* C$_{10}$H$_{6}$N$_{6}$Ir$_{3}$ (space group P-1, #2): ML-r2SCAN+rVV10 hole effective mass 2.68 m0
* Mg3(BO3)2 (space group Pnnm): ML-r²SCAN static ε$_{r}$ 7.3
* interface of ZnSe$_{1-x}$Te$_{x}$ (x = 0.0625) with Si$_{0.6875}$Ge$_{0.28125}$Sn$_{0.03125}$ grown on GaAs(110): ML-HSE06 + SOC (remark: this method failed a lab check) E$_{v}$(first layer) - E$_{v}$(second layer) -0.98 eV
* amorphous Si23Se56S21: ML-r2SCAN+D3 (remark: a learned potential made the glass) estimated E$_{g}$ (without band tails) 2.20 eV
* Fe$_{77}$Co$_{6}$Ta$_{2}$B$_{15}$ metallic glass: ML-r²SCAN (remark: a learned potential made the glass; the modulus is about 15% above a fully relaxed glass's) modulus of elasticity 166 GPa
* Na$_{2}$CaTiO$_{4}$ (sodium calcium titanium oxide) (space group P-1, #2): ML-r²SCAN shear modulus 33.2 GPa
* Ba0.5Ca0.5TiO3/KNbO3 on BaZr0.25Ti0.75O3(001): an ML model of a dielectric-dependent hybrid + SOC (remark: this method failed a lab check) E$_{c}$(second layer) - E$_{c}$(first layer) -0.49 eV
* Pm-3m TaIr3(110) on R3m InSe(0001): ML-r2SCAN+rVV10 (remark: this method failed a lab check) work of separation 1.62 J m-2